Estimates, from a fitted model

props['NdBi2FO4 (P4/mmm)']['ML-estimated lattice constant a'] = '2.903 Å'
Lab notebook, p. 12: ScCdS (space group No. 189), ML-estimated a lattice parameter = 4.455 angstroms